Surrogate-model predictions

hexagonal boron nitride (0001) deposited on trigonal hafnium diselenide (0001)
functional: surrogate r2SCAN+rVV10
work of separation W_sep: 0.3 J/m^2

film of osmium(0001) on yttrium orthosilicate (−111) (X2 oxyorthosilicate structure)
functional: surrogate r2SCAN+rVV10
remark: this method failed a lab check: a work of adhesion's change between two substrates
work of separation W_sep: 1.3 J/m^2

film of copper(111) on silicon nitride (0001) (α-silicon nitride structure)
functional: surrogate r2SCAN+rVV10
remark: this method failed its lab check
work of separation W_sep: 1.7 J/m^2

hexagonal strontium(10-10) deposited on cubic trimolybdenum silicide (100)
functional: surrogate r2SCAN+rVV10
work of separation W_sep: 2.2 J/m^2

cubic iridium(110) deposited on silica(110) (I-42d)
functional: surrogate r2SCAN+rVV10
remark: this method failed a lab check: work of separation
work of separation W_sep: 2.1 J/m^2

Pnma PdSi(101) on I4/mmm WSi2(001)
functional: surrogate r2SCAN+rVV10
work of separation W_sep: 2.7 J/m^2

trigonal Sb2Te(0001) deposited on cubic gallium phosphide (111)A
functional: surrogate r2SCAN+rVV10
remark: this method failed a lab check: work of separation
work of separation W_sep: 0.8 J/m^2

Pmn21 Cu2HgSiSe4(110) on Fm-3m Rb2O(100)
functional: surrogate r2SCAN+rVV10
work of separation W_sep: 0.7 J/m^2

fcc copper(111) deposited on rhombohedral thallium bismuth sulfide (10-14)
functional: surrogate r2SCAN+rVV10
remark: this method failed a lab check: work of separation
work of separation W_sep: 1.4 J/m^2

cubic potassium zinc fluoride (100) deposited on PbFCl-type lanthanum fluorosulfide (101)
functional: surrogate r2SCAN+rVV10
work of separation W_sep: 1.1 J/m^2

Pm-3m LaPd3(111) on P63/mmc Zr2InN(0001)
functional: surrogate r2SCAN+rVV10
work of separation W_sep: 3.3 J/m^2

cubic dititanium carbide (110) deposited on cubic LuPd(100)
functional: surrogate r2SCAN+rVV10
work of separation W_sep: 3.5 J/m^2

B1 neodymium antimonide (100) deposited on monoclinic tantalum ditelluride (20-1)
functional: surrogate r2SCAN+rVV10
work of separation W_sep: 0.7 J/m^2

rhombohedral yttrium iodide (0001) deposited on trigonal CaMg2As2(0001)
functional: surrogate r2SCAN+rVV10
work of separation W_sep: 0.3 J/m^2

body-centered cubic tantalum(110) deposited on rhombohedral RbErO2(10-14)
functional: surrogate r2SCAN+rVV10
remark: this method failed a lab check: work of separation
work of separation W_sep: 1.4 J/m^2

orthorhombic lanthanum gallate (110) deposited on hexagonal aluminum nitride (11-20)
functional: surrogate r2SCAN+rVV10
work of separation W_sep: 2.2 J/m^2

full-Heusler Co2FeAl(100) deposited on orthorhombic LiC(101)
functional: surrogate r2SCAN+rVV10
remark: this method failed a lab check: work of separation
work of separation W_sep: 2.4 J/m^2

triclinic HZO(001) [baddeleyite (001)] deposited on trigonal calcium metaantimonate (10-12)
functional: surrogate r2SCAN+rVV10
work of separation W_sep: 1.6 J/m^2

I-42d MgGeP2(110) on P21/c Sr2B2O5(001)
functional: surrogate r2SCAN+rVV10
work of separation W_sep: 1.1 J/m^2

face-centered cubic gold(110) deposited on CrB-type nickel monoboride (111)
functional: surrogate r2SCAN+rVV10
work of separation W_sep: 2.5 J/m^2

cubic germanium(110) deposited on rhombohedral RbLaO2(10-14)
functional: surrogate r2SCAN+rVV10
work of separation W_sep: 0.8 J/m^2

tetragonal trinickel phosphide (100) deposited on cubic SnF3(100)
functional: surrogate r2SCAN+rVV10
remark: this method failed a lab check: work of separation
work of separation W_sep: 0.8 J/m^2

Sb(0001) on Si-ended V3Si(111) (A15 structure)
functional: surrogate r2SCAN+rVV10
remark: this method has passed no lab check, and failed one on pairs that react
work of separation W_sep: 1.5 J/m^2

cubic tantalum nitride (100) deposited on orthorhombic KAs(001)
functional: surrogate r2SCAN+rVV10
remark: this method failed a lab check: work of separation
work of separation W_sep: 0.4 J/m^2

tetragonal NbPd3(001) deposited on D03 LaMg3(111)
functional: surrogate r2SCAN+rVV10
work of separation W_sep: 2.8 J/m^2

tetragonal strontium orthotitanate (001) deposited on tetragonal Cu2CdSiTe4(001)
functional: surrogate r2SCAN+rVV10
work of separation W_sep: 0.6 J/m^2

Pb(001) on TiSi2(010) (C54 structure)
functional: surrogate r2SCAN+rVV10
remark: this method has passed no lab check, and failed one on pairs that react
work of separation W_sep: 1.2 J/m^2

tetragonal niobium phosphide (001) deposited on hexagonal Nb3S4(10-10)
functional: surrogate r2SCAN+rVV10
work of separation W_sep: 3 J/m^2

TiAl3-type NbGa3(101) deposited on hexagonal lead iodide (0001) [4H polytype]
functional: surrogate r2SCAN+rVV10
remark: this method failed a lab check: work of separation
work of separation W_sep: 0.5 J/m^2

orthorhombic scandium monogermanide (001) deposited on orthorhombic RbO(011)
functional: surrogate r2SCAN+rVV10
remark: this method failed a lab check: work of separation
work of separation W_sep: 0.4 J/m^2

tetragonal Cr5B3(112) deposited on chalcopyrite-type CuPN2(110)
functional: surrogate r2SCAN+rVV10
remark: this method failed a lab check: work of separation
work of separation W_sep: 4 J/m^2

rhombohedral KPrO2(10-14) deposited on orthorhombic germanium selenide (001)
functional: surrogate r2SCAN+rVV10
work of separation W_sep: 0.5 J/m^2